To the reader: each result here is what a machine-learned model estimates the named functional would give, not a calculation or measurement. Some random noise has been added.

The ML-r2SCAN result for the dopant segregation energy (best interface site relative to the semiconductor interior, negative if the interface is preferred) of an extra Ni atom between lattice sites in the interfacial region of PdSi/Ge(111) (remark: an idealized interface) is -1.5 eV.
Turning to Cl at an interstitial site at the buried interface of a-Al2O3-covered Si(001) (remark: an idealized interface; a learned potential made the glass), the ML-r2SCAN energy of segregation (dopant at the optimal interface site minus dopant in the semiconductor) amounts to -5.2 eV.
This section concerns N at a site normally held by Si in the interfacial region of Pt3In/Si(001) (remark: an idealized interface), whose interfacial segregation energy in ML-r2SCAN is about -2.8 eV.
What does ML-r2SCAN give for the best-site segregation energy (interface minus semiconductor interior) of Sn on a host lattice site at the interface of Pd5In3 on Si(111) (remark: an idealized interface)? about -0.5 eV.
Based on ML-r2SCAN, the segregation energy per atom (most stable interface position minus a position inside the semiconductor) for interstitial Mo placed at the NbH2-on-Si(110) interface (remark: an idealized interface) is estimated at about -1.9 eV.
With exchange and correlation described by ML-r2SCAN, the segregation energy (final minus initial energy as the dopant leaves the semiconductor interior for the best interface site) for a substitutional Ga atom at the interface of a-Al2Ti2O7 on Si(001) (remark: an idealized interface; a learned potential made the glass) is about -0.1 eV.
Within the ML-r2SCAN approximation, the interfacial dopant segregation energy for an extra Mo atom between lattice sites where TiRu (relaxed from COD 1537946) meets Si(001) (remark: an idealized interface) takes the value -2.6 eV.
We report the ML-r2SCAN energy of segregation (dopant at the optimal interface site minus dopant in the semiconductor) for interstitial Pd at the interface of Yb on SiGe(110) (remark: an idealized interface) as -2.0 eV.
The ML-r2SCAN value of the interface segregation energy (lowest-energy interface site minus semiconductor bulk site) for interstitial N at the Ge(001) face beneath a layer of Nb5Si3 (remark: an idealized interface) is -1.6 eV.
Next is an extra Ru atom between lattice sites at the interface of Ge(001) with an overlayer of Ru (hcp) (remark: an idealized interface), where ML-r2SCAN puts the interface segregation energy (referenced to the dopant inside the semiconductor, negative if the best interface site attracts it) at -2.89 eV.
Our ML-r2SCAN estimate of the interfacial dopant segregation energy for one Ni atom in an interstitial position located at the Si(001)/NbGe2 boundary (remark: an idealized interface) is about -1.6 eV.
